Estimates, from a fitted model

For each compound: ML-estimated c lattice parameter [Angstrom]; ML-estimated thermal conductivity [W/(m K)]; ML-estimated enthalpy of formation from the elements [eV/at.]; ML-estimated thermal expansion coefficient [10⁻⁶ K⁻¹]
RbCrS2 (P-3m1, #164) = 17.1, 2.30, -1.2, 13.9
Tm2Al4FeSi2 (I4/mmm, #139) = 17.4, 16.9, -0.58, 12.0
Ba0.93Eu0.07Ge3Pt (I4mm) = 11.5, 19.4, -0.67, 14.4
Ni3H2Yb (R-3m, #166) = 5.6, 30.0, -0.40, 13.6
Cs2TmBr6 (I41/amd, #141) = 12.6, 0.57, -2.1, 36.5
SiBr (P-3m1) = 8.4, 3.08, -0.58, 26.1
Rb2LiP3 (P63/mmc) = 10.8, 1.16, -0.56, 27.0
F5Pb3I (P63/mcm) = 7.5, 0.64, -2.1, 25.9
Y6Sr1.6Mg6.4OF32 (R-3) = 11.7, 2.84, -4.2, 13.2
Yb6SO12 (R-3, #148) = 8.6, 3.37, -3.4, 9.1
Mo21Rb5Se23 (P63/m, #176) = 5.9, 1.59, -0.74, 22.2
La2Be2SiSe7 (P-421m) = 6.5, 1.23, -1.4, 12.0
SmAlPd (P-62m, #189) = 4.24, 11.4, -0.9, 13.2
LaB4Rh4 (P42/nmc, #137) = 7.0, 18.3, -0.60, 8.6
Mn5Yb8Co4O21 (I4/m, #87) = 7.9, 3.37, -2.7, 9.1
Nd2Zn2SiO7 (P-421m, #113) = 5.3, 2.12, -3.0, 8.8